Surrogate-model predictions

{"compound": "3C-SiC", "system": "one Sb atom in place of a host Si atom with one B atom in place of a host C atom as its nearest neighbour", "method": "estimated HSE06", "binding energy associated with B_C(0) + Sb_Si(+1) → B_C–Sb_Si(+1) [eV]": 0.61}
{"compound": "α-Al2O3", "system": "nearest-neighbor pair of an Y_Al substitution and Br on the O site", "method": "ML-HSE06", "charge-neutral pair binding energy [eV]": 0.56}
{"compound": "monoclinic ZrO2", "system": "extra Cu atom between lattice sites directly beside a vacancy on the Zr sublattice", "method": "ML-estimated HSE06", "binding energy (Fermi level at the conduction band's bottom) [eV]": 1.62}
{"compound": "monoclinic HfO2", "space_group": "P21/c", "system": "extra, interstitial Mn atom beside La at a Hf site", "method": "ML-predicted HSE06", "binding energy (positive if they attract) (between neutral defects) [eV]": 3.25}
{"compound": "wurtzite GaN", "system": "interstitial Ni atom paired with the N monovacancy at nearest-neighbour distance", "method": "ML-estimated HSE06", "defect-pair binding energy for v_N(-1) + Ni_i(0) → v_N–Ni_i(-1) [eV]": 1.69}
{"compound": "zinc-blende GaAs", "system": "complex of W replacing a Ga atom and a Cu interstitial", "method": "surrogate HSE06", "binding energy (positive if they attract) (W_Ga(-1) + Cu_i(+1) → W_Ga–Cu_i(0)) [eV]": 0.86}